Surrogate-model predictions

## Pm3̄m CoAl(110)/Fm3̄m NiO(100) interface
ML-estimated r2SCAN+rVV10 results
remark: this method failed a lab check: work of separation
work of interfacial separation: 1.34 J m-2

## Pnma Cr₃C(010)/P6₃mc BeO(101̄0) interface
ML-estimated r2SCAN+rVV10 results
remark: this method failed a lab check: work of separation
work of interfacial separation: 2.68 J m-2

## I4₁/amd YVO₄(100)/P2₁/c PrCuS₂(001) interface
ML-estimated r2SCAN+rVV10 results
work of interfacial separation: 0.79 J m-2

## Fm-3m TiC(100) on F-43m TiPtGe(110)
ML-estimated r2SCAN+rVV10 results
remark: this method failed a lab check: work of separation
work of interfacial separation: 2.48 J m-2

## Li(110) on Si-ended Mo5Si3(110) (W5Si3 structure)
ML-estimated r2SCAN+rVV10 results
remark: this method has passed no lab check, and failed one on pairs that react
work of separation (WoS): 2.13 J m-2

## Fm3̄m Pd(100)/Fm3̄m PtIn₂(111) interface
ML-estimated r2SCAN+rVV10 results
work of interfacial separation: 2.69 J m-2

## P4₂/nmc HgI₂(001)/4H SiC(0001)A interface
ML-estimated r2SCAN+rVV10 results
work of interfacial separation: 1.08 J m-2

## P3₁21 Te(101̄0)/R3̄m GeSb₂Te₄(0001) interface
ML-estimated r2SCAN+rVV10 results
work of interfacial separation: 0.24 J m-2

## Pm3̄m Ni₃Si(110)/I4/mcm Hf₂Ge(112) interface
ML-estimated r2SCAN+rVV10 results
work of interfacial separation: 4.4 J m-2

## P3̄m1 Hf₂N₂S(0001)/P6₃/mmc InSe(0001) interface
ML-estimated r2SCAN+rVV10 results
work of interfacial separation: 0.26 J m-2

## P4̄m2 InGaSb₂(100) [zincblende (110)]/R3̄m AgInO₂(011̄2) interface
ML-estimated r2SCAN+rVV10 results
work of interfacial separation: 0.67 J m-2

## W(110) bonded to TiO2-terminated cubic perovskite-structured SrTiO₃(001)
ML-estimated r2SCAN+rVV10 results
remark: this method failed a lab check: a work of adhesion's change between two substrates
work of separation (WoS): 2.07 J m-2

## I4/mmm Y2BiO2(101) on P-6m2 NbN(10-11)
ML-estimated r2SCAN+rVV10 results
work of interfacial separation: 2.44 J m-2

## P63/mmc Hf(10-11) on Pnma InSbS3(001)
ML-estimated r2SCAN+rVV10 results
remark: this method failed a lab check: work of separation
work of interfacial separation: 3.4 J m-2

## Pnma SrCaSn(001)/R3̄m B(101̄1) interface
ML-estimated r2SCAN+rVV10 results
work of interfacial separation: 2.25 J m-2

## I4₁/amd WB(112)/P4₂/ncm AuI(001) interface
ML-estimated r2SCAN+rVV10 results
remark: this method failed a lab check: work of separation
work of interfacial separation: 0.72 J m-2